* Al0.8125In0.1875As/In0.0625Al0.6875Ga0.25As0.5625Sb0.4375 interface on a (001) AlAs0.8125P0.1875 substrate: ML-HSE06 with spin–orbit coupling (remark: this method failed a lab check) valence band offset (first layer relative to the second layer) -0.72 eV
* Mg0.6875Cd0.3125S/In0.25Ga0.75As0.1875P0.8125 interface on a (001) In0.25Ga0.75As substrate: ML-HSE06 with spin–orbit coupling (remark: this method failed a lab check) valence band offset (first layer relative to the second layer) -1.79 eV
* MgSe0.0625S0.9375/GaAs interface on a (001) GaAs substrate: ML-HSE06 with spin–orbit coupling (remark: this method failed a lab check) valence band offset (first layer relative to the second layer) -2.34 eV
* CdSe0.375S0.625/Mg0.6875Zn0.3125Te interface on a (110) GaSb substrate: ML-HSE06 with spin–orbit coupling (remark: this method failed a lab check) valence band offset (first layer relative to the second layer) -0.70 eV
* AlAs0.875Sb0.125/AlAs0.3125P0.6875 on InP(001): ML-HSE06 with spin–orbit coupling (remark: this method failed a lab check) valence band offset (first layer relative to the second layer) 0.29 eV
* In0.5625Ga0.4375P/Al0.5Ga0.5As on InP(001): ML-HSE06 with spin–orbit coupling (remark: this method failed a lab check) valence band offset (first layer relative to the second layer) -0.17 eV
* InAs/Si interface on a (001) GaSb substrate: ML-HSE06 with spin–orbit coupling (remark: this method failed a lab check) valence band offset (first layer relative to the second layer) -0.23 eV
* In0.6875Ga0.3125As0.75Sb0.25/Ga0.375In0.625As interface on a (001) GaSb substrate: ML-HSE06 with spin–orbit coupling (remark: this method failed a lab check) valence band offset (first layer relative to the second layer) 0.11 eV
* Ga0.9375Al0.0625P/In0.3125Al0.5Ga0.1875P interface on a (001) In0.5Ga0.5P substrate: ML-HSE06 with spin–orbit coupling (remark: this method failed a lab check) valence band offset (first layer relative to the second layer) 0.38 eV
* GaSb/Al0.875In0.125Sb interface on a (001) GaAs0.3125Sb0.6875 substrate: ML-HSE06 with spin–orbit coupling (remark: this method failed a lab check) valence band offset (first layer relative to the second layer) 0.33 eV
* Ge/Al0.875In0.125As interface on a (001) GaAs substrate: ML-HSE06 with spin–orbit coupling (remark: this method failed a lab check) valence band offset (first layer relative to the second layer) 1.06 eV
* In0.875Ga0.125As0.3125P0.6875/Ga0.625In0.375P interface on a (001) Si0.71875Ge0.1875Sn0.09375 substrate: ML-HSE06 with spin–orbit coupling (remark: this method failed a lab check) valence band offset (first layer relative to the second layer) 0.36 eV